# Properties predicted by machine learning

ML-DFT-r2SCAN run on NiRh5Si6 (P2/m, no. 10) finished: cohesive energy with spin-orbit coupling = 5.6 eV/atom
ML-r²SCAN+rVV10 run on SnInI (P3m1) finished: cohesive energy with spin-orbit coupling = 2.5 eV/atom
ML-DFT-r2SCAN run on Ca3CdTe4O16 (P2, no. 3) finished: cohesive energy with spin-orbit coupling = 4.3 eV/atom
ML-DFT-r2SCAN run on Co2Ag6Sn2GeAu2 (P-1, no. 2) finished: cohesive energy with spin-orbit coupling = 3.3 eV/atom